crystal  space group  method  remark  result
SnRh<sub>6</sub>As<sub>4</sub>  P-6m2, hexagonal  ML-r2SCAN  -  resistivity ρ at 300 K 62 μΩ·cm
crystalline ReTi–a-Al<sub>2</sub>O<sub>3</sub> interface  -  ML-r2SCAN  a learned potential made the glass; this method failed a lab check  Φ<sub>m</sub>,eff 4.2 eV
amorphous Al65La29Zr6 oxide  -  ML-r2SCAN with HSE06's shift  a learned potential made the glass; this method failed a lab check  estimated Tauc optical gap 5.9 eV
Nb<sub>3</sub>Ir contact to GaN (0001)  -  ML-r2SCAN  -  specific interface energy γ<sub>i</sub> 1.1 J/m^2
TiZnAg2Te4  I-42m, no. 121  ML-r2SCAN  -  ε<sub>∞</sub> (r2SCAN) 11
Cd9Zn11Se16O4  P21/c  ML-r2SCAN  -  ε<sub>∞</sub> (r2SCAN) 6.3
Rb<sub>2</sub>AgCrI<sub>6</sub>  C2/m, monoclinic  ML-r2SCAN+U+rVV10  -  estimated energy band gap 0.9 eV
Ni6InAl8  P-6  ML-r2SCAN  -  shear modulus G 80 GPa